Surrogate-model predictions

ML-r²SCAN run on fluorite-type CaF₂ [#225], N hopping between interstitial positions, q = 0 finished: migration barrier = 0.56 eV